Estimates for ideal, clean interfaces

We ran ML-r2SCAN+rVV10 on bcc W(100) on a hexagonal Mg(10-11) substrate and found that its ideal work of separation (W_sep) is 3.29 J/m².

When cubic BaMoO3(100) on an orthorhombic PdS2(001) substrate is calculated with ML-r2SCAN+rVV10 (remark: this method failed a lab check: work of separation), the ideal work of separation (W_sep) is 1.49 J/m².